Surrogate-model predictions for real and hypothetical materials:

According to ML-GGA-PBEsol, Ba4 Bi4 Ca1 Ge8 Li1 O28 (space group Fmm2, #42) has a bulk modulus of 96 GPa.
According to an ML model of the study of a defect (r2SCAN+rVV10, against HSE06's band edges), carbon in an interstitial position in I7 Nb3 Te1 (space group P3m1, #156) (remark: further charges may be stable) has a defect's formation energy in mid-gap, under the growth that favours it of 2.82 eV.